Values estimated by a neural network for possibly hypothetical materials (not simulated directly)

Calculations on CaLaAgSn [F-43m] with ML-r²SCAN yield an elastic constant C12 of 35 GPa.
Calculations on Mo16Ni31Ru [Fmm2] with ML-r²SCAN yield an elastic constant C12 of 187 GPa.
Calculations on RhSb3P3 [P21] with ML-r²SCAN yield an elastic constant C12 of 45 GPa.
With ML-r²SCAN, we obtain for RbNbO3 [P-1] an elastic constant C12 of 32 GPa.
With ML-r²SCAN, we obtain for rhombohedral Cu15Pt2La2 [R-3m, No. 166] an elastic constant C12 of 104 GPa.
Calculations on Mn5Co24 [I-43m] with ML-r²SCAN yield an elastic constant C12 of 140 GPa.
Calculations on orthorhombic Ta2Ni3B3Pd3Rh [Imm2, No. 44] with ML-r²SCAN yield an elastic constant C12 of 201 GPa.
Calculations on trigonal Ti2NbGa3Sr3O14 [P321, No. 150] with ML-r²SCAN yield an elastic constant C12 of 77 GPa.
With ML-r²SCAN, we obtain for cubic Mn3Sb [Pm-3m, No. 221] an elastic constant C12 of 40 GPa.
Calculations on tetragonal SnLa6Mn [P4/mmm, No. 123] with ML-r²SCAN yield an elastic constant C12 of 23 GPa.
Calculations on tetragonal Rh2CaSi2 [I4/mmm, No. 139] with ML-r²SCAN yield an elastic constant C12 of 106 GPa.
With ML-r²SCAN, we obtain for trigonal Ni3Mn6CaAs6 [P-3m1, No. 164] an elastic constant C12 of 53 GPa.
With ML-r²SCAN+rVV10, we obtain for tetragonal SmLiSe2 [I41/amd, No. 141] an elastic constant C12 of 32 GPa.
With ML-r²SCAN+U, we obtain for monoclinic FePtBaF7 [P21/c, No. 14] an elastic constant C12 of 41 GPa.
Calculations on NiIrTe3 [R-3m] with ML-r²SCAN+rVV10 yield an elastic constant C12 of 54 GPa.
Calculations on monoclinic Ni17Al10Hf2Pr [P21/c, No. 14] with ML-r²SCAN yield an elastic constant C12 of 119 GPa.